Calculated results with some random noise added

We ran approximate HSE06 on the Si-vacancy pair (Si(C)–V(C)) in 4H-carborundum (remark: Si_C–v_C can rearrange into a lower defect) and found that its transition level above valence band (+2/+1) is 0.98 eV.

We ran approximate HSE06 on the La-N pair (La(Hf)–N(O)) in monoclinic hafnium dioxide (remark: La_Hf–N_O(+1) has rearranged away from the named sites; the host may rearrange around La_Hf–N_O(+1); La_Hf–N_O(0) has rearranged away from the named sites; the host may rearrange around La_Hf–N_O(0)) and found that its transition level above valence band (+1/0) is 2.28 eV.

When the Si-vacancy pair (Si(Ga)–V(Ga)) in zincblende gallium monophosphide (F-43m) is calculated with approximate HSE06 (remark: Si_Ga–v_Ga can rearrange into a lower defect), the transition level above valence band (0/-1) is 0.57 eV.

We ran approximate HSE06 on C on B's site next to a vacancy of N in h-BN (P63/mmc) (remark: C_B–v_N can rearrange into a lower defect) and found that its transition level above valence band (+2/+1) is 1.13 eV.

We ran approximate HSE06 on Nb on Zr's site next to Si on Zr's site in monoclinic ZrO2 (P21/c) and found that its transition level above valence band (+1/0) is 3.71 eV.

When Fe on Ga's site next to Sn on Ga's site in β-Ga2O3 (C2/m) is calculated with approximate HSE06, the transition level above valence band (+1/0) is 2.96 eV.

We ran approximate HSE06 on the Ge-Cu pair (Ge(Si)–Cu(i)) in alpha-quartz silicon(IV) oxide (P3221) (remark: the host may rearrange around Ge_Si–Cu_i(-1)) and found that its transition level above valence band (+1/-1) is 5.32 eV.

We ran approximate HSE06 on the N-vacancy pair (N(S)–V(S)) in 2H-molybdenum(IV) sulfide (P63/mmc) and found that its transition level above valence band (0/-1) is 0.88 eV.

We ran approximate HSE06 on N on O's site next to Sr on La's site in hexagonal La2O3 (P-3m1) and found that its transition level above valence band (-1/-2) is 2.74 eV.

When the Hf-N pair (Hf(In)–N(O)) in bixbyite indium sesquioxide is calculated with approximate HSE06, the transition level above valence band (+1/0) is 1.72 eV.

We ran approximate HSE06 on the N-vacancy pair (N(C)–V(C)) in diamond (carbon) and found that its transition level above valence band (-1/-2) is 5.01 eV.

We ran approximate HSE06 on the N-Nb pair (N(O)–Nb(Sn)) in rutile tin(IV) oxide (P42/mnm) (remark: N_O–Nb_Sn(+6) may not be converged; the host may rearrange around N_O–Nb_Sn(+6)) and found that its transition level above valence band (+6/+1) is 1.09 eV.